Values estimated by a neural network for known or invented materials.

Compound, Space group, System, Method, Remark, Result
Cu3Au (111) deposited on ZrO2 (111) (baddeleyite type), -, -, ML-r2SCAN+rVV10, this method failed a lab check, work of separation 0.9 J/m²
CoBGa2, P2_1/m, -, ML-DFT (r2SCAN), -, estimated band gap 0.0 eV
CdO, Fm-3m, "neutral O vacancy, O-rich", ML-DFT (r2SCAN), -, formation energy 2.5 eV
CdTe (001) covered by MoPt2Si3, -, -, ML-DFT (r2SCAN), -, interface energy 0.9 J/m²
LaScO3/BiLuO3 heterojunction on a (001) PbZrO3 substrate, -, -, an ML model of a dielectric-dependent hybrid with spin–orbit coupling, this method failed a lab check, electron barrier from the first layer into the second -1.6 eV
Mg14In2Si8O31, C2, -, ML-DFT (r2SCAN), -, mean electron effective mass 2.2 electron masses
type-I clathrate Ba4Si23, -, -, ML-DFT (r2SCAN), -, shear modulus 45 GPa
calcium silver germanide CaAg4Ge2, P4_2/mnm, (2 1 1) facet, an ML model of the study of adsorption in HSE06 (starting from r2SCAN's structures), -, adsorption energy of H by HSE06 -0.1 eV
"melt-quenched amorphous Ga–Sb–Te–Se (3 at.% Ga, 39 at.% Sb, 15 at.% Te and 43 at.% Se)", -, -, ML-r2SCAN+D3, a learned potential made the glass, formation energy -0.2 eV/atom
CaNb2O6, Fm-3m, -, ML-hybrid DFT (HSE06), -, estimated band gap 2.7 eV
"melt-quenched amorphous Si-Zn-B-O-N (cation ratio Si:Zn:B = 70:25:5, N/(N+O) = 0.66)", -, -, ML-DFT (r2SCAN), a learned potential made the glass, static dielectric constant 9
Sr5Hf2P8, P-1, -, ML-DFT (r2SCAN), -, hole mass 1.2 m_e
LiScU2O4Cl8, C2, -, ML-r2SCAN+rVV10, -, hole mass 5 m_e
Ca14HfMg49Os2Au7, R3m, -, ML-DFT (r2SCAN), -, estimated band gap 0.0 eV
potassium silver yttrium chloride KAg2YCl6, R3, -, ML-r2SCAN+rVV10, -, mean electron effective mass 0.5 electron masses
amorphous Hf0.6Be0.4O1 on 4H-SiC, -, -, ML-r2SCAN with hybrid band edges, a learned potential made the glass; this method failed a lab check, electron barrier 0.8 eV